Surrogate-model predictions

Task: estimate the ML-predicted r2SCAN+rVV10 result for cubic Sc$_3$InN(100)/cubic NbC(100).
Answer: ideal work of separation (W$_{sep}$) 3.79 J/m2

Task: estimate the ML-predicted r2SCAN+rVV10 result for P63/mmc V2GaC(0001) on Pnma SrZnO2(001) (remark: this method failed a lab check: work of separation).
Answer: ideal work of separation (W$_{sep}$) 3.59 J/m2

Task: estimate the ML-predicted r2SCAN+rVV10 result for Fm-3m Al(110) on P2/c InNbO4(010) (remark: this method failed a lab check: work of separation).
Answer: ideal work of separation (W$_{sep}$) 1.73 J/m2

Task: estimate the ML-predicted r2SCAN+rVV10 result for P6/mmm NbAu2(11-20) on Pm-3m SmRh(110).
Answer: ideal work of separation (W$_{sep}$) 3.25 J/m2